README: all listed values are machine-learned estimates of what the stated method would give and should not be cited as calculations or measurements. Some random noise has been added.

Note on a monovacancy with three Al substituted in its first shell in Ge after capturing a single B interstitial: attachment energy (one extra neutral interstitial joining a neutral cluster, positive if bound) with surrogate HSE06 is 5.0 eV.
For reference, the surrogate r²SCAN relaxed work of separation for MoO2(-101) coated with Ag(111), with 1.1e15 S atoms per square centimetre at the boundary (remark: not checked against measurements) is 0.41 J m-2.
System: the S-on-Ge substitution at the interface that Ge(001) forms with amorphous TiZrO4 (remark: an idealized interface; a learned potential made the glass); functional: surrogate r²SCAN; segregation energy (final minus initial energy as the dopant leaves the semiconductor interior for the best interface site): -2.2 eV.
The value we adopt for the surrogate HSE06 pair binding energy (neutral pair from neutral constituents, > 0 is attractive) of Cu on In's site next to interstitial Al in zinc-blende InP (F-43m) is 2.97 eV.
Going by surrogate HSE06, the binding energy of the complex (> 0 is attractive) for neutral pair from neutral constituents for Be on Zn's site next to vanadium on Zn's site in wurtzite ZnO (P63mc) should be 0.8 eV.
Q: What is the surrogate HSE06 pair binding energy for neutral pair from neutral constituents (energy released on pairing) for the Ba_Ga–Clᵢ pair in cubic GaAs? A: 1.7 eV.
The surrogate HSE06 data give the binding energy (positive if they attract) (between neutral defects) for the (Zn_Ge–Sb_Si) defect complex in zinc-blende SiGe (ordered alloy) as 1.5 eV.
Q: What is the surrogate HSE06 incremental interstitial binding energy for an extra Al atom between lattice sites trapped by a vacancy whose nearest neighbours include four C in Ge (remark: all defects neutral)? A: 6.0 eV.
Density functional theory with surrogate HSE06 puts the binding energy (positive if they attract) (between neutral defects) for substitutional antimony complexed with the platinum interstitial (Sb<sub>Ge</sub>–Pt<sub>i</sub>) in germanium at 0.65 eV.
The binding energy (positive if they attract) (between neutral defects) obtained with surrogate HSE06 for a pair made of a substitutional Bi impurity at the P site and S in an interstitial position in zinc-blende indium(III) phosphide is 0.4 eV.
The surrogate r²SCAN result for the segregation energy (dopant energy at the best interface site minus that inside the semiconductor) of one Bi atom in place of a host Si atom at the boundary between Si(111) and a film of ScNi2Ga (remark: an idealized interface) is about -1.2 eV.
With the surrogate r²SCAN functional, the dopant segregation energy for Lu on Si(111) with an extra C atom between lattice sites at the interface (remark: an idealized interface) works out to -3.45 eV.
